## amorphous 64Al₂O₃–25La₂O₃–11Ta₂O₅ (mol%)
ML-HSE06 results
remark: a learned potential made the glass
predicted bandgap energy with band tails included: 5.3 eV

## amorphous 26.7Sc₂O₃–51.9SiO₂–21.5Ta₂O₅ (mol%)
ML-HSE06 results
remark: a learned potential made the glass
predicted bandgap energy with band tails included: 5.1 eV

## amorphous 77.7SiO₂–18.7MgO–3.6Al₂O₃ (mol%)
ML-r2SCAN results
remark: a learned potential made the glass
predicted bandgap energy with band tails included: 4.6 eV

## melt-quenched amorphous Ta0.57Al0.36Mg0.07OxNy (N/(N+O) = 0.06)
ML-HSE06 results
remark: a learned potential made the glass
predicted bandgap energy with band tails included: 4.3 eV

## amorphous 87.6GeO₂–12.4Al₂O₃ (mol%)
ML-r2SCAN results
remark: a learned potential made the glass
predicted bandgap energy with band tails included: 3.6 eV

## amorphous 42.9Al₂O₃–37.1MgO–10SiO₂–10TiO₂ (mol%)
ML-r2SCAN results
remark: a learned potential made the glass
predicted bandgap energy with band tails included: 3.4 eV

## amorphous Sb48As22O20Se10
ML-r2SCAN+D3 results
remark: a learned potential made the glass
predicted band gap Eg excluding band-tail states: 1.3 eV

## amorphous As₁₈S₇₈Se₄
ML-HSE06 results
remark: a learned potential made the glass
predicted band gap Eg excluding band-tail states: 2.8 eV

## amorphous 58TiO₂–42SiO₂ (mol%)
ML-HSE06 results
remark: a learned potential made the glass
predicted bandgap energy with band tails included: 4.3 eV

## amorphous 67Ga₂O₃–33Sc₂O₃ (mol%)
ML-HSE06 results
remark: a learned potential made the glass
predicted bandgap energy with band tails included: 4.5 eV

## amorphous 62.4SiO₂–15.6Ta₂O₅–22SrO (mol%)
ML-r2SCAN results
remark: a learned potential made the glass
predicted bandgap energy with band tails included: 4.0 eV

## amorphous 22.7Sc₂O₃–45.4SiO₂–31.9MgO (mol%)
ML-r2SCAN results
remark: a learned potential made the glass
predicted bandgap energy with band tails included: 4.2 eV